Approximate values from a learned model (not first-principles results).

| crystal | space group | functional | static dielectric constant |
|---|---|---|---|
| gallium niobate | Pnc2, #30 | ML-r²SCAN | 24.3 |
| CoSbF6 | R-3, #148 | ML-r2SCAN+U and HSE06 | 8.2 |
| Rb2Ta2OSCl8 | P4/n, #85 | ML-r2SCANh | 6.7 |
| Cd2Sn2GeTe3SeS | P3m1, #156 | ML-r2SCANh | 52.5 |
| Ba7MnAl16O32 | P3, #143 | ML-r2SCAN0 | 9.4 |
| gallium(III) telluride | I41md, #109 | ML-r2SCAN and r2SCAN+rVV10 | 9.4 |
| NiPdF4 | P-1, #2 | ML-PBEsol+U | 5.68 |
| calcium hexafluoroplatinate | P-3m1, #164 | ML-r2SCAN and HSE06 | 4.60 |